Output of a DFT surrogate for materials that may not exist.

With ML-r²SCAN, we obtain for Tb3Mg3ZnFe3Au6 (Pmm2) a bulk modulus K of 94 GPa.
With ML-r2SCAN+rVV10 with HSE06 band edges, we obtain for PaOBr$_{3}$(10-1) on SnSe$_{2}$(0001) a barrier height for holes going from PaOBr$_{3}$ to SnSe$_{2}$ of -1.10 eV.
With ML-r2SCAN+rVV10, we obtain for amorphous Al58Zr31Si11 oxynitride with 40% N (remark: a learned potential made the glass) an E of 162 GPa.
With ML-r²SCAN, we obtain for Rh$_{5}$Zr$_{6}$Mg (013) (Immm) a surface formation energy of 1.69 J/m^2.